Estimates, from a fitted model

For each compound: ML-estimated band-gap energy [eV]; ML-estimated volume per atom [Å³]; ML-estimated bulk modulus [GPa]; ML-estimated enthalpy of formation [eV/at.]
YF0.8H2.2: 2.84, 10.5, 67, -1.66
Mo2P2O9: 2.01, 12.1, 64, -2.24
Ir0.6298Si0.0402O2: 1.04, 11.8, 110, -0.72
Ga2GeS3: 2.31, 22, 36, -0.79
La6Hf3Bi2Se18: 0.74, 26, 60, -1.67
LiAg3O1.98S0.02: 1.77, 14.2, 72, -0.66
KV4Na11O16: 3.65, 14.0, 47, -2.32
Tl4SnTe2.6S0.4: 0.29, 31, 27, -0.30
CaAl2Te4: 2.08, 31, 28, -0.95
Na3Bi2Cl9: 3.36, 28, 18, -1.46
Na2.76Rb0.24GaSi2: 1.04, 25, 27, -0.14
K2BeSe2 (Ibam, orthorhombic): 3.65, 27, 26, -1.25
K2W2S7: 1.99, 26, 17, -0.83
Tm(CuS)3: 1.62, 17.5, 80, -1.02
P3121 EuLi2SnO4: 2.32, 12.4, 90, -2.45
In3Ag3GeS8: 2.09, 23, 42, -0.52